Estimates from a network trained on simulations for possibly hypothetical materials (not simulated directly).

We ran ML-DFT (r2SCAN) on tetragonal Ge2 Mn2 Tb1 (I4/mmm) and found that its unscreened plasma energy of free electrons is 2.21 eV.